These calculated values have been blurred a little, so none is exact

crystal	symmetry	system	functional	remark	result
4H-SiC	P63mc	Be_Si-P_Si pair	approximate HSE06	-	energy released by the reaction Be_Si(-1) + P_Si(+1) → Be_Si–P_Si(0) 0.45 eV
m-HfO2	-	nearest-neighbour pair of La substituting for Hf and C substituting for O	approximate HSE06	the host may rearrange around C_O–La_Hf(+5); C_O–La_Hf(+5) may not be converged; the host may rearrange around C_O(+6); C_O(+6) may not be converged	complex binding energy, C_O(+6) + La_Hf(-1) → C_O–La_Hf(+5) 1.87 eV
Hf0.5Zr0.5O2 in hafnia's polar orthorhombic form, with Hf and Zr in alternate (001) planes	-	single N atom replacing O as a nearest neighbour of F occupying one O site	approximate HSE06	-	binding energy of the complex formed via F_O(-1) + N_O(-1) → F_O–N_O(-2) 0 eV
monoclinic ZrO2	-	single Ca atom replacing Zr directly beside substitutional Ti on the Zr site	approximate HSE06	-	complex binding energy, Ca_Zr(-2) + Ti_Zr(-1) → Ca_Zr–Ti_Zr(-3) -0.35 eV